1. trigonal Si3N4 [P31c, #159], H_i center, growth conditions most conducive to defect formation: ML-r²SCAN with HSE06 band edges (remark: further charges may be stable) defect formation energy ΔHD,q (q = 0, EF = EV) 3.3 eV
2. trigonal GeO2 [P3_121, #152], As_Ge center, growth conditions most conducive to defect formation: ML-r²SCAN with HSE06 band edges (remark: further charges may be stable) defect formation energy ΔHD,q (q = 0, EF = EV) 1.4 eV
3. tetragonal Mg2CdHgSe4 [I-42m, #121], Hg_Mg center, growth conditions most conducive to defect formation: ML-r²SCAN with HSE06 band edges (remark: further charges may be stable) defect formation energy ΔHD,q (q = 0, EF = EV) 0.0 eV
4. orthorhombic Sc2SeS2 [Immm, #71], Dy_Sc center, growth conditions most conducive to defect formation: ML-r²SCAN with HSE06 band edges (remark: further charges may be stable) defect formation energy ΔHD,q (q = 0, EF = EV) 0.2 eV
5. monoclinic Be2Si2As3P [C2, #5], Al_Be center, growth conditions most conducive to defect formation: ML-r²SCAN with HSE06 band edges (remark: further charges may be stable) defect formation energy ΔHD,q (q = 0, EF = EV) 1.2 eV
6. monoclinic CaBi2Se4 [Pm, #6], V_Ca center, growth conditions most conducive to defect formation: ML-r²SCAN with HSE06 band edges (remark: further charges may be stable) defect formation energy ΔHD,q (q = 0, EF = EV) 1.3 eV
7. rhombohedral ZnInGaO4 [R3m, #160], Mn_Zn center, growth conditions most conducive to defect formation: ML-r²SCAN with HSE06 band edges (remark: further charges may be stable) defect formation energy ΔHD,q (q = 0, EF = EV) 0.0 eV
8. tetragonal ZnGa2Se4 [I-4, #82], Li_Zn center, growth conditions most conducive to defect formation: ML-r²SCAN with HSE06 band edges (remark: further charges may be stable) defect formation energy ΔHD,q (q = 0, EF = EV) 1.1 eV
9. tetragonal MgBeS2 [I-42d, #122], Be_Mg center, growth conditions most conducive to defect formation: ML-r²SCAN with HSE06 band edges (remark: further charges may be stable) defect formation energy ΔHD,q (q = 0, EF = EV) 0.2 eV
10. tetragonal AgCuInGaTe4 [I-4, #82], Mg_Ga center, growth conditions most conducive to defect formation: ML-r²SCAN+rVV10 with HSE06 band edges (remark: further charges may be stable) defect formation energy ΔHD,q (q = 0, EF = EV) 0.7 eV
11. tetragonal Cu2HgSiSe4 [I-42m, #121], Mg_Cu center, growth conditions most conducive to defect formation: ML-r²SCAN+rVV10 with HSE06 band edges (remark: further charges may be stable) defect formation energy ΔHD,q (q = 0, EF = EV) 0.9 eV
12. AgMg2InS4 [I-42m], Mg on Ag's site, in the growth that favours it most: ML-r²SCAN+rVV10 with HSE06 band edges (remark: further charges may be stable) defect formation energy ΔHD,q (q = 0, EF = EV) 1.4 eV
13. trigonal BaMg2SnS4 [P3_121, #152], V_Mg center, growth conditions most conducive to defect formation: ML-r²SCAN with HSE06 band edges (remark: further charges may be stable) defect formation energy ΔHD,q (q = 0, EF = EV) 1.5 eV
14. monoclinic Sr3Al2P4 [C2/c, #15], S_P center, growth conditions most conducive to defect formation: ML-r²SCAN with HSE06 band edges (remark: further charges may be stable) defect formation energy ΔHD,q (q = 0, EF = EV) 1.6 eV
15. rhombohedral HgAlAsSe [R3m, #160], V_Al center, growth conditions most conducive to defect formation: ML-r²SCAN+rVV10 with HSE06 band edges (remark: further charges may be stable) defect formation energy ΔHD,q (q = 0, EF = EV) 3.0 eV
16. SrMg2N2 [P-3m1], P on N's site, in the growth that favours it most: ML-r²SCAN with HSE06 band edges (remark: further charges may be stable) defect formation energy ΔHD,q (q = 0, EF = EV) 2.3 eV
17. trigonal K3DySb2 [P-3m1, #164], Ba_K center, growth conditions most conducive to defect formation: ML-r²SCAN with HSE06 band edges (remark: further charges may be stable) defect formation energy ΔHD,q (q = 0, EF = EV) 0.5 eV
18. monoclinic Ag2BeSiS4 [Pc, #7], V_Si center, growth conditions most conducive to defect formation: ML-r²SCAN+rVV10 with HSE06 band edges (remark: further charges may be stable) defect formation energy ΔHD,q (q = 0, EF = EV) 2.4 eV
19. LaScO3 [Pnma], Pr on Sc's site, in the growth that favours it most: ML-r²SCAN with HSE06 band edges (remark: further charges may be stable) defect formation energy ΔHD,q (q = 0, EF = EV) 1.4 eV
20. Bi2S3 [Pnma], N on S's site, in the growth that favours it most: ML-r²SCAN+rVV10 with HSE06 band edges (remark: further charges may be stable) defect formation energy ΔHD,q (q = 0, EF = EV) 3.1 eV
21. orthorhombic Ba5Se4S [Immm, #71], La_Ba center, growth conditions most conducive to defect formation: ML-r²SCAN+rVV10 with HSE06 band edges (remark: further charges may be stable) defect formation energy ΔHD,q (q = 0, EF = EV) 0.5 eV
22. monoclinic Sc2S3 [C2/m, #12], Zr_Sc center, growth conditions most conducive to defect formation: ML-r²SCAN with HSE06 band edges (remark: further charges may be stable) defect formation energy ΔHD,q (q = 0, EF = EV) 0.2 eV
23. Mg3ZnO4 [Cm], F on O's site, in the growth that favours it most: ML-r²SCAN with HSE06 band edges (remark: further charges may be stable) defect formation energy ΔHD,q (q = 0, EF = EV) 1.9 eV
24. orthorhombic Mo2O4(P2O7) [Pnma, #62], vanadium incorporated on the Mo sublattice, growth conditions most conducive to defect formation: ML-r²SCAN with HSE06 band edges (remark: further charges may be stable) defect formation energy ΔHD,q (q = 0, EF = EV) 2.5 eV